Neural-network predictions for real and hypothetical materials (not first-principles results)

AuAl₂(111)–ML GaTe interface | ML-r²SCAN+rVV10 | Wad (unrelaxed) 0.4 J/m^2
monolayer BiOI on Hf(0001) | ML-r²SCAN+rVV10 | Wad (unrelaxed) 1.0 J/m^2
RhTe₂–ML ZrSe₂ interface | ML-r²SCAN+rVV10 | Wad (unrelaxed) 0.3 J/m^2
NbS₂–ML SnO interface | ML-r²SCAN+rVV10 | Wad (unrelaxed) 0.3 J/m^2
Cu(111)–ML antimonene interface | ML-r²SCAN+rVV10 | Wad (unrelaxed) 1.2 J/m^2
Td-WTe₂–ML HfS₂ interface | ML-r²SCAN+rVV10 | Wad (unrelaxed) 0.3 J/m^2
VSe₂–ML PbI₂ interface | ML-r²SCAN+rVV10 | Wad (unrelaxed) 0.2 J/m^2
Ta(111)–ML SnO interface | ML-r²SCAN+rVV10 | Wad (unrelaxed) 2.3 J/m^2
PdBi₂–ML ZrS₃ interface | ML-r²SCAN+rVV10 | Wad (unrelaxed) 0.4 J/m^2
AuAl₂(111)–ML MoS₂ interface | ML-r²SCAN+rVV10 | Wad (unrelaxed) 0.7 J/m^2
monolayer SnS on Pd(100) | ML-r²SCAN+rVV10 | Wad (unrelaxed) 2.5 J/m^2
NbSe₂–ML GaSe interface | ML-r²SCAN+rVV10 | Wad (unrelaxed) 0.3 J/m^2
HfSiS–ML ZrSe₃ interface | ML-r²SCAN+rVV10 | Wad (unrelaxed) 0.3 J/m^2
Fe(110)–ML Bi₂Se₃ interface | ML-r²SCAN+rVV10 | Wad (unrelaxed) 3.6 J/m^2
monolayer MoS2 on TiS2 | ML-r²SCAN+rVV10 | Wad (unrelaxed) 0.3 J/m^2
Au(110)–ML PtTe₂ interface | ML-r²SCAN+rVV10 | Wad (unrelaxed) 1.1 J/m^2
monolayer Sb2Te3 on Pt3Sn(111) | ML-r²SCAN+rVV10 | Wad (unrelaxed) 1.3 J/m^2
VTe₂–ML SnSe interface | ML-r²SCAN+rVV10 | Wad (unrelaxed) 0.4 J/m^2
NbSe₂–ML Sb₂Te₃ interface | ML-r²SCAN+rVV10 | Wad (unrelaxed) 0.3 J/m^2
Ru(112̄0)–ML GeS interface | ML-r²SCAN+rVV10 | Wad (unrelaxed) 4.9 J/m^2
monolayer GaSe on Zr(0001) | ML-r²SCAN+rVV10 | Wad (unrelaxed) 4.6 J/m^2
Ta₂Se–ML PbI₂ interface | ML-r²SCAN+rVV10 | Wad (unrelaxed) 0.2 J/m^2
Ir(111)–ML InSe interface | ML-r²SCAN+rVV10 | Wad (unrelaxed) 0.9 J/m^2
monolayer MoSe2 on CoSi2(111) | ML-r²SCAN+rVV10 | Wad (unrelaxed) 0.4 J/m^2